Learned estimates of DFT results for real and hypothetical materials:

According to ML-r2SCAN+rVV10, a VH2(111)/La2Si2O7(011) stack (remark: this method failed a lab check) has an ideal work of separation of 0.53 J/m².
At the ML-r2SCAN+rVV10 level, Pnma PtGe(101) on Fd-3m ScNi2(111) (remark: this method failed a lab check) shows an ideal work of separation of 3.85 J/m².
According to ML-r2SCAN+rVV10, P21/m MoTe2(001) on Pnma Ca2GeO4(100) (remark: this method failed a lab check) has an ideal work of separation of 0.34 J/m².
According to ML-r2SCAN+rVV10, a MgH2(101)/NaNO3(0001) stack (remark: this method failed a lab check) has an ideal work of separation of 0.62 J/m².
According to ML-r2SCAN+rVV10, a SrMg(100)/FeNi3(111) stack (remark: this method failed a lab check) has an ideal work of separation of 2.61 J/m².
At the ML-r2SCAN+rVV10 level, a NaCl(100)/ZnO(0001)A stack (remark: this method failed a lab check) shows an ideal work of separation of 0.91 J/m².
According to ML-r2SCAN+rVV10, a Hf3AlN(001)/Cu3PSe4(010) stack (remark: this method failed a lab check) has an ideal work of separation of 2.75 J/m².
At the ML-r2SCAN+rVV10 level, a Ta2O5(110)/MgGeAs2(110) stack (remark: this method failed a lab check) shows an ideal work of separation of 1.02 J/m².
According to ML-r2SCAN+rVV10, R-3m Bi4Se3(0001) on R-3m LaCuO2(01-12) (remark: this method failed a lab check) has an ideal work of separation of 0.43 J/m².
According to ML-r2SCAN+rVV10, a Fe(110)/bcc W(100) stack, lattice match 3 (remark: this method failed a lab check) has an ideal work of separation of 5.13 J/m².
According to ML-r2SCAN+rVV10, Fm-3m Na2Te(110) on C2/m Ga2O3(100) (remark: this method failed a lab check) has an ideal work of separation of 0.47 J/m².
At the ML-r2SCAN+rVV10 level, Fm-3m LiCl(100) on P3121 Te(10-10) (remark: this method failed a lab check) shows an ideal work of separation of 0.21 J/m².
According to ML-r2SCAN+rVV10, a KHgF3(110)/BaAgP(11-20) stack, lattice match 4 (remark: this method failed a lab check) has an ideal work of separation of 1.74 J/m².
According to ML-r2SCAN+rVV10, a BaO2(001)/AlNbO4(110) stack (remark: this method failed a lab check) has an ideal work of separation of 0.79 J/m².
According to ML-r2SCAN+rVV10, a tetragonal YSi2(001)/YbSi2(10-11) stack (remark: this method failed a lab check) has an ideal work of separation of 1.70 J/m².
According to ML-r2SCAN+rVV10, an AlGa3N4(010) [wurtzite (11-20)]/LaCuO3(10-14) stack (remark: this method failed a lab check) has an ideal work of separation of 2.34 J/m².
According to ML-r2SCAN+rVV10, Fd-3m Ti2C(100) on P-4m2 AlGaAs2(100) [zincblende (110)] (remark: this method failed a lab check) has an ideal work of separation of 1.88 J/m².
At the ML-r2SCAN+rVV10 level, a Bi2S3(100)/Ba2CaWO6(001) stack (remark: this method failed a lab check) shows an ideal work of separation of 0.79 J/m².
According to ML-r2SCAN+rVV10, a WS2(0001)/CuAl2(101) stack, lattice match 2 (remark: this method failed a lab check) has an ideal work of separation of 0.45 J/m².
According to ML-r2SCAN+rVV10, a rhombohedral MoS2(0001)/CdBr2(0001) [4H polytype] stack (remark: this method failed a lab check) has an ideal work of separation of 0.23 J/m².
At the ML-r2SCAN+rVV10 level, Pnma P2O5(100) on P-3m1 CaMg2N2(10-11) (remark: this method failed a lab check) shows an ideal work of separation of 0.31 J/m².
According to ML-r2SCAN+rVV10, an Al(111)/TiSb2(101) stack (remark: this method failed a lab check) has an ideal work of separation of 1.51 J/m².
According to ML-r2SCAN+rVV10, a monoclinic MoO2(010)/WS2(0001) stack (remark: this method failed a lab check) has an ideal work of separation of 0.23 J/m².
According to ML-r2SCAN+rVV10, Fm-3m InTe(110) on Fm-3m TiN(100) (remark: this method failed a lab check) has an ideal work of separation of 0.82 J/m².